Estimated by a model fitted to DFT

When the Te–Co complex (Te_O–Co_i) in tetragonal strontium titanium trioxide is calculated with estimated DFT-HSE06, the E_bind (positive = bound) for Te_O^{0} + Co_i^{+2} → (Te_O-Co_i)^{+2} is 0.15 eV.

We ran ML-DFT-HSE06 on the Al–B complex (AlN–BAl) in aluminium nitride (remark: shallow levels aren't counted) and found that its trap level Et − Ev (+2/+1) is 3.01 eV.

We ran ML-DFT-r2SCAN on Cr hopping between interstitial positions in orthorhombic yttrium(III) fluoride [Pnma] (orthorhombic, q=+3) and found that its migration barrier is 1.81 eV.

When the Zn–H complex (Zn_Sc–H_i) in C-type scandium sesquioxide is calculated with ML-predicted DFT-HSE06, the E_bind (positive = bound) for Zn_Sc^{0} + H_i^{+1} → (Zn_Sc-H_i)^{+1} is 0.46 eV.

We ran ML-estimated DFT-r2SCAN on Mo migration by the vacancy mechanism in TaC [Fm-3m] (rock-salt, on C's site, paired with a vacancy of C) and found that its migration barrier is 4.05 eV.

When Cr hopping between interstitial positions in monoclinic hafnium zirconate [Pc] (ordered ferroelectric, q=+1) is calculated with ML-predicted DFT-HSE06, the migration barrier is 2.2 eV.

We ran ML-predicted DFT-HSE06 on Ca on In's site next to a vacancy of Ga in InGaZnO4 [P2/m] (an ordered alloy) (remark: shallow levels aren't counted) and found that its trap level Et − Ev (+1/0) is 0.54 eV.

When the Li–Li complex (Li_i–Li_i) in 4H-carborundum is calculated with surrogate DFT-HSE06, the E_bind (positive = bound) for Li_i^{-1} + Li_i^{+1} → (Li_i-Li_i)^{0} is 1.44 eV.